Estimated by a model fitted to DFT

Fm-3m HfC(100) on Cmc21 Cs2S3(110); surrogate r²SCAN+rVV10 (remark: this method failed a lab check: work of separation); work of separation 0.43 J/m²
Pna21 MgGeN2 (100)/Pmc21 ScAlN2 (110) [wurtzite (10-10)]; surrogate r²SCAN+rVV10; work of separation 3.87 J/m²
Cmc21 Ca3Ti2O7 (100)/P-3m1 BaMg2As2 (0001); surrogate r²SCAN+rVV10; work of separation 1.37 J/m²
Pm-3m NiAl (110)/Cmcm InVO4 (010); surrogate r²SCAN+rVV10 (remark: this method failed a lab check: work of separation); work of separation 1.35 J/m²
I4/mmm In (001)/P63/mmc Mg (10-10); surrogate r²SCAN+rVV10; work of separation 1.25 J/m²
Cmcm TaB (001)/Cmcm YSi (010); surrogate r²SCAN+rVV10; work of separation 3.39 J/m²
P4/mmm FePd(101) on C2/m In2Si2O7(010); surrogate r²SCAN+rVV10 (remark: this method failed a lab check: work of separation); work of separation 1.69 J/m²
Fddd TiSi2 (001)/R-3m SrSn2As2 (0001); surrogate r²SCAN+rVV10; work of separation 1.11 J/m²